Crystal; Symmetry; System; Functional; Remark; Result
orthorhombic LiBr·H2O; Cmcm; Li_H + H_Li antisite pair, charge: 0; ML-DFT (r2SCAN); -; defect formation energy E_form of a closely spaced antisite pair 1.19 eV
amorphous Si–B–Mg–O–N (31.2 at.% Si, 4.2 at.% B, 2.7 at.% Mg, 43.4 at.% O and 18.6 at.% N); -; -; ML-r2SCAN with HSE06's shift; "a learned potential made the glass; this method failed a lab check"; predicted optical gap E_opt from Tauc extrapolation 5.52 eV
ReAs2; P4/mmm; -; ML-DFT (r2SCAN); without LO-TO splitting; maximum zone-center phonon frequency (no LO-TO splitting) 282 cm^-1
1L-GeS/Sb (01-12) interface; -; -; ML-r2SCAN+rVV10; -; unrelaxed W_sep 0.40 J/m2